formula, symmetry, case, method, defect formation energy [eV]
C₃₂H₃₆N₂, P1̄, "v_N×, in the nitrogen-rich limit", ML-DFT-r2SCAN, 2.1
Rb₂CuFe(CN)₆, I4/mmm, "v_N×, in the nitrogen-rich limit", ML-DFT-r2SCAN, 2.1
magnesium cadmium sulfide MgCd₄S₅, I4̄, "v_S×, in the sulfur-rich limit", ML-DFT-HSE06, 3.1
LuYGaSbO7, P4122, "neutral O vacancy, O-rich", ML-DFT-r2SCAN, 4.1
MgCuTe4PdPtSe4, P3m1, "neutral Cu vacancy, Cu-rich", ML-DFT-r2SCAN, 0.7
yttrium chromium uranium oxide YCrUO₆, P3̄1c, "v_U×, in the uranium-rich limit", ML-r2SCAN+U, 13.9
ZrGeTe₃, R3̄, "v_Ge×, in the germanium-rich limit", ML-r2SCAN+rVV10, 0.7
BaIn₂Sn₂ intermetallic, P2/m, "v_Sn×, in the tin-rich limit", ML-r2SCAN+rVV10, 0.7
Co2Sn14Ge6B, P-4m2, "neutral B vacancy, B-rich", ML-DFT-r2SCAN, 0.4
BaSrPd, P4/m, "neutral Ba vacancy, Ba-rich", ML-DFT-r2SCAN, 1.6
TiAsS, Pnna, "v_S×, in the sulfur-rich limit", ML-HSE06+D3, 3.1
rubidium magnesium thorium sulfide Rb₂Mg₂ThS₄, C2/m, "v_Mg×, in the magnesium-rich limit", ML-DFT-r2SCAN, 0.4
Ga3Si2O8, P21/c, "neutral O vacancy, O-rich", ML-DFT-r2SCAN, 4.2
Sm2Fe3Si5, P4/mnc, "neutral Si vacancy, Si-rich", ML-DFT-PBEsol, 2.2
antiperovskite Fe₃GaC, -, "v_Fe×, in the iron-rich limit", ML-DFT-r2SCAN, 0.7
Sr2B10O17, P-1, "neutral B vacancy, B-rich", ML-DFT-r2SCAN, 9.3
Mg7Ag2Au2, Imm2, "neutral Mg vacancy, Mg-rich", ML-DFT-r2SCAN, 0.9
Na₄GeO₃, Cc, "v_Ge×, in the germanium-rich limit", ML-r2SCAN+U, 2.9
Al2CdAg2Ge2TeSe4, P21/c, "neutral Ag vacancy, Ag-rich", ML-DFT-r2SCAN, 0.3
strontium cerium vanadium oxide SrCeV₂O₈, I4̄m2, "Va_O×, in the oxygen-rich limit", ML-DFT-r2SCAN, 3.6
Ga2Ir5GdB2, P4/mbm, "neutral Ir vacancy, Ir-rich", ML-DFT-r2SCAN, 1.4
titanium gallium phosphide Ti₆GaP₄, Cmcm, "v_P×, in the phosphorus-rich limit", ML-DFT-r2SCAN, 3.6
Mo₅B₂As, I4/mcm, "v_As×, in the arsenic-rich limit", ML-DFT-r2SCAN, 2.1
gadolinium indium oxide GdIn₇O₁₂, I2₁2₁2₁, "v_In×, in the indium-rich limit", ML-DFT-r2SCAN, 8.5
neodymium indium selenide Nd₃InSe₆, P2₁2₁2, "v_In×, in the indium-rich limit", ML-r2SCAN+rVV10, 3.4
ScPt5Al2, I4/mmm, "neutral Al vacancy, Al-rich", ML-DFT-r2SCAN, 2.5
bismuth titanium sulfide BiTiS₂, C2/c, "v_Bi×, in the bismuth-rich limit", ML-r2SCAN+rVV10, 0.4
potassium gold oxide K₇Au₃O₂, I4/mmm, "v_K×, in the potassium-rich limit", ML-DFT-r2SCAN, 1.5
MgTiWO6, P-31c, "neutral O vacancy, O-rich", ML-DFT-r2SCAN, 5.4
GaO, R-3, "neutral O vacancy, O-rich", ML-DFT-r2SCAN, 4.7
dysprosium lutetium copper oxide DyLuCu₂O₄, P2/m, "v_O×, in the oxygen-rich limit", ML-DFT-r2SCAN, 5.4
HfIrGa intermetallic, F4̄3m, "v_Ir×, in the iridium-rich limit", ML-r2SCANh, 2.4